Surrogate-model predictions

estimated r2SCAN+rVV10 gives TiGa₃(001)/InTe(111) an interface separation energy of 1.48 J/m².
estimated r2SCAN+rVV10 gives NaHF₂(011̄2)/SnO₂(100) an interface separation energy of 1.23 J/m².
estimated r2SCAN+rVV10 predicts that LuPd(110)/Ta₂Si(101) has an interface separation energy of 3.01 J/m².
estimated r2SCAN+rVV10 predicts that RbLuSe₂(0001)/CaCd₂Sb₂(011̄1) has an interface separation energy of 0.24 J/m².
estimated r2SCAN+rVV10 gives LaSn₃(110)/ScSi(001) an interface separation energy of 1.58 J/m².
estimated r2SCAN+rVV10 predicts that the Pt₃Sn(111)–C49-structured TiSi₂(111) interface (remark: this method has passed no lab check, and failed one on pairs that react) has a work of interfacial separation per unit area of 3 J/m².
estimated r2SCAN+rVV10 gives Nb₃Pt(111)/InSbS₃(001) (remark: this method failed a lab check: work of separation) an interface separation energy of 3.21 J/m².
estimated r2SCAN+rVV10 gives P-6m2 LiPd(0001) on Pm-3m PrHg(111) an interface separation energy of 2.48 J/m².
estimated r2SCAN+rVV10 predicts that CrB₄(101)/TmOI(001) (remark: this method failed a lab check: work of separation) has an interface separation energy of 0.57 J/m².
estimated r2SCAN+rVV10 predicts that C2 Ni5Ge3(100) on I-42d ZnSiAs2(110) (remark: this method failed a lab check: work of separation) has an interface separation energy of 2.1 J/m².
estimated r2SCAN+rVV10 predicts that the Pd(111)–PtSi(011) interface (remark: this method has passed no lab check, and failed one on pairs that react) has a work of interfacial separation per unit area of 3.69 J/m².
estimated r2SCAN+rVV10 predicts that I4/mcm Zr2Si(001) on Cmcm VB(010) has an interface separation energy of 5.44 J/m².
estimated r2SCAN+rVV10 predicts that BaAg₅(112̄1)/ScS(100) has an interface separation energy of 0.88 J/m².
estimated r2SCAN+rVV10 predicts that Ni₂Si(100)/YH₂(111) has an interface separation energy of 2.54 J/m².
estimated r2SCAN+rVV10 gives TaTe₂(201̄)/YMg(100) an interface separation energy of 1.84 J/m².
estimated r2SCAN+rVV10 predicts that W(110) on SrSnO3(001) (orthorhombic perovskite structure) (remark: this method failed a lab check: a work of adhesion's change between two substrates) has a work of interfacial separation per unit area of 3.22 J/m².